The numbers that follow are not calculations or measurements: all are machine-learned estimates of what the specified method would give. Some random noise has been added.

ML-HSE06 | the 1NN complex of substitutional Ge on the Al site with one Ru atom in an interstitial position in Al2O3 (C2/m) | binding energy (separated minus paired, all defects neutral) | 0.93 eV
For the relaxed separation work (lower of the values for leaving the impurity on the film or on the substrate) for CuAu(101) deposited over 1.0e15 atoms/cm² of H on TiSi(210) (FeB structure) (remark: this method has passed no lab check, and failed one on pairs that react), the ML-r2SCAN+rVV10 value is 1.9 J/m2.
ML-HSE06 puts the sequential binding energy (energy with which the preformed neutral cluster holds one further neutral interstitial) for the vacancy-dopant cluster Al3V in Si after capturing the Pd interstitial at about 2.79 eV.
If you need the relaxed separation work (lower of the values for leaving the impurity on the film or on the substrate) for Au(001) deposited over O at a coverage of 0.56 ML on zircon-type HfSiO4(100) (remark: this method failed a lab check: a work of adhesion's change between two substrates), ML-r2SCAN+rVV10 gives 1.21 J/m2.
Based on ML-HSE06, the defect-pair binding energy (all species neutral, positive for attraction) for a pair of adjacent defects in Si comprising one Ru atom in an interstitial position and the Br_Si substitutional defect is estimated at about 2.15 eV.
The value we adopt for the ML-HSE06 complex binding energy (sum of the two neutral formation energies minus that of the neutral pair) of a complex of Pt at an interstitial site and substitutional Ca on the Ge site at nearest-neighbour separation in GeO2 (P3121) is about 7.1 eV.
When an interstitial B atom adjacent to W on a host lattice site in germanium is treated with ML-HSE06, the binding energy (energy released when two neutral defects form a neutral pair) is 2.49 eV.
Evaluating the interfacial segregation energy for Sn on SiGe(001) with one P atom in place of a host Si atom at the interface (remark: an idealized interface) with ML-r2SCAN gives -0.9 eV.
The predicted interface segregation energy for an interstitial Cr atom at an interface site in the HfGe/SiGe(001) stack (remark: an idealized interface), using ML-r2SCAN, is -2.2 eV.
With ML-r2SCAN, the film-substrate work of separation (including relaxation, with the impurity remaining on the surface where it is more stable) for the Rh(111)/LaPO4(010) (monazite structure) interface after the addition of B at 5.8 atoms per nm² (remark: not checked against measurements) is 0.52 J/m².
Within the ML-HSE06 approximation, the pair binding strength (energy by which the neutral pair lies below its separate neutral constituents) for a single Pd atom replacing Si immediately neighbouring the Ti_Si substitutional defect in Si takes the value 1.1 eV.
